ML estimates for known or invented materials (not first-principles results):

When Se-site Cl in SnSe2 (Ibam) is calculated with ML-DFT-HSE06 (remark: further charges may be stable), the E(+1/0) - E_VBM is 1.36 eV.

When Hf19RbSi3N14 (R3m) is calculated with ML-DFT-r2SCAN, the predicted band gap is 0.00 eV.

We ran ML-DFT-r2SCAN on melt-quenched amorphous Si19.4Ta14.1O51.2N15.3 (remark: a learned potential made the glass) and found that its E_form is -2.41 eV/atom.

When the (011) surface of RuNi5 (Pmmn) is calculated with ML-DFT-r2SCAN, the work function φ is 4.71 eV.

We ran ML-r2SCAN with HSE06 band edges on Al on Zn's site in Y2Zn10PoSe12 (P21) (remark: further charges may be stable) and found that its E(+1/0) - E_VBM is 2.04 eV.

We ran ML-r2SCAN+rVV10 on the (105) surface of Li2NbTe3 (Immm) and found that its surface energy σ is 0.40 J/m2.

When melt-quenched amorphous Ta-doped SiO2 (3 cation % Ta) is calculated with an ML model of a learned potential, the mass density (ρ) is 2.34 g/cm³.

When Sn3V2FrI5Br6 (Pmmn) is calculated with ML-r2SCAN+rVV10 (remark: without LO-TO splitting), the highest optical phonon frequency at Γ is 225 cm⁻¹.

When the (210) surface of ZnAg (Pm-3m) is calculated with ML-DFT-r2SCAN, the surface energy σ is 1.12 J/m2.

When the (210) surface of W3Ge2 (Pm-3n) is calculated with ML-DFT-r2SCAN, the surface energy σ is 1.51 J/m2.

When monolayer Bi2Se3 on Tl(0001) is calculated with ML-r2SCAN+rVV10, the unrelaxed W_sep is 0.52 J/m2.

We ran ML-r2SCAN+rVV10 on CaZrS3(100) (Pm-3m) covered by PbS(100), lattice match 2 (remark: this method failed a lab check) and found that its interface separation energy is 0.57 J/m2.

We ran ML-DFT-r2SCAN on the (11-20) surface of GaCdAsS (R3m) (from the bulk band edges) and found that its valence band maximum below the vacuum level is 5.42 eV.

When SnHgRb2Br6 (R-3) is calculated with ML-r2SCAN+rVV10, the effective mass of holes is 0.48 m_e.

We ran ML-HSE06 + SOC on the Si0.1875Ge0.8125–ZnSe heterointerface, strained to Si (001) (remark: this method failed a lab check) and found that its barrier height for holes going from Si0.1875Ge0.8125 to ZnSe is 1.36 eV.

When amorphous La32Si28Hf26Sr14 oxide is calculated with ML-r2SCAN+rVV10 (remark: a learned potential made the glass), the mass density (ρ) is 5.82 g/cm³.